Output of a DFT surrogate for real and hypothetical materials (not simulated directly):

ML-r2SCAN+rVV10 with HSE06 band edges gives the beryllium selenide (110) (F-43m)/beryllium fluoride (10-11) (P3121) heterojunction a VBO (BeSe relative to BeF2) of 6.03 eV.
ML-r2SCAN+rVV10 predicts that C6Nb5Sc(103) (Pmmm, No. 47) has a WF of 3.66 eV.